Surrogate-model predictions

SiO2 (P3221), N on interstitial sites in charge state +3, α-quartz by estimated r2SCAN → diffusion barrier 1.22 eV
GeO2, Sb_int^+1, α-quartz by ML-estimated r2SCAN → rate-limiting migration barrier 0.89 eV
β-Ga2O3, P-on-Ga substitution and the K_Ga substitutional defect on neighbouring sites by ML-estimated HSE06 (remark: shallow levels aren't counted) → ε(+2/+1) referenced to the valence band edge 0.84 eV
2H-MoS2 (P63/mmc), Lu at a site normally held by Mo next to one Cl atom in place of a host S atom by ML-HSE06 → complex binding energy, Cl_S(0) + Lu_Mo(-1) → Cl_S–Lu_Mo(-1) 0.33 eV
ZnS, Al(i) carrying total charge +1, zinc-blende by surrogate r2SCAN → energy barrier for diffusion (excluding formation) 1.1 eV
diamond (C), complex of a chromium atom at an interstitial site and interstitial nickel by ML-HSE06 (remark: shallow levels aren't counted) → transition level above valence band (+2/+1) 1.24 eV
2H-AlN, nearest-neighbor pair of Hf substituting for Al and substitutional Cl on the N sublattice by ML-predicted HSE06 → complex binding energy, Cl_N(0) + Hf_Al(-1) → Cl_N–Hf_Al(-1) 1.31 eV
silicon, Re on Si's site next to interstitial C by ML-predicted HSE06 (remark: shallow levels aren't counted) → ε(0/-1) above the valence band maximum 1.04 eV
4H-SiC, selenium in place of one silicon atom paired with a carbon interstitial by estimated HSE06 → pair binding energy at total charge -1 2.4 eV
Hf0.5Zr0.5O2 in hafnia's polar orthorhombic form, with Hf and Zr in alternate (001) planes, nearest-neighbor pair of phosphorus in place of one zirconium atom and substitutional nitrogen on the oxygen sublattice by ML-predicted HSE06 → fixed-charge binding energy for N_O(-1) + P_Zr(+1) → N_O–P_Zr(0) 1.03 eV
rock-salt MgO, substitutional Sr on the Mg site immediately neighbouring substitutional Zn on the Mg site by ML-HSE06 (remark: shallow levels aren't counted) → (+2/+1) level measured from the valence band maximum 0.02 eV
monoclinic ZrO2, one Zn atom in place of a host Zr atom adjacent to the Be_Zr substitutional defect by ML-HSE06 → binding energy (positive if they attract) (Be_Zr(-2) + Zn_Zr(-2) → Be_Zr–Zn_Zr(-4)) -0.33 eV
diamond-cubic Ge, P at a Ge site next to a N interstitial by ML-predicted HSE06 → fixed-charge binding energy (q = +1) 0.42 eV
monoclinic HfO2 (P21/c), nearest-neighbor pair of an O_i interstitial and I at an O site by surrogate HSE06 (remark: shallow levels aren't counted) → transition level for +5/+3 relative to the VBM 0.36 eV
orthorhombic Si2N2O, Zr_int(+4) by ML-HSE06 → migration barrier 1.52 eV
rhombohedral LaAlO3 (R-3c), Ga on Al's site next to Ta on La's site by ML-predicted HSE06 (remark: shallow levels aren't counted) → ε(+2/+1) − E_V 3.98 eV
wurtzite beryllium oxide (P6_3mc, #186), copper-on-beryllium substitution next to vanadium at an interstitial site by ML-HSE06 (remark: shallow levels aren't counted) → (−1/−2) double acceptor level above the valence band 8.33 eV
CaF2 (Fm-3m), As_Ca-Na_Ca complex by estimated HSE06 → binding energy when E_F lies at the conduction band's bottom -0.89 eV
c-BN, one Ba atom in place of a host B atom next to a single As atom replacing N by ML-HSE06 (remark: shallow levels aren't counted) → E(+2/+1) − E_VBM 0.77 eV
Al2O3, Sc interstitial, q = +3, θ-phase by ML-estimated HSE06 → rate-limiting migration barrier 1.09 eV
Au, Au-site Cu with an adjacent Au vacancy, fcc by ML-predicted r2SCAN → energy barrier for diffusion (excluding formation) 0.68 eV
bixbyite In2O3, C_In-Zn_In pair by ML-estimated HSE06 (remark: shallow levels aren't counted) → transition level above valence band (+2/+1) 0.45 eV
InGaZnO4 (P2/m), Mg-on-In substitution adjacent to Lu occupying one In site, an ordered alloy by ML-predicted HSE06 (remark: shallow levels aren't counted) → transition level for +1/0 relative to the VBM 0.18 eV
wurtzite GaN, complex of Ba substituting for Ga and the Ga interstitial at nearest-neighbour separation by ML-predicted HSE06 → pair binding energy at total charge +2 2.81 eV
wurtzite ZnO, As_O-Li_Zn pair by ML-predicted HSE06 (remark: shallow levels aren't counted) → transition level above valence band (+2/+1) 1.01 eV
β-Si3N4 (P63/m), Sc at a site normally held by Si next to a single Ta atom replacing Si by surrogate HSE06 (remark: shallow levels aren't counted) → transition level for -1/-2 relative to the VBM 5.03 eV
B3 AlAs, C at a site normally held by As as a nearest neighbour of F at a site normally held by As by ML-predicted HSE06 → binding energy (positive if they attract) (C_As(-1) + F_As(+1) → C_As–F_As(0)) 0.46 eV
SiGe, ordered as zinc blende (the real alloy is random), Sn on Ge's site next to Zn on Si's site by ML-estimated HSE06 → binding energy (positive if they attract) (between neutral defects) 0.21 eV
zinc-blende ZnTe, vacancy-assisted Cu on Zn sites (with V_Zn) in charge state -2 by ML-predicted r2SCAN → long-range migration barrier 1.4 eV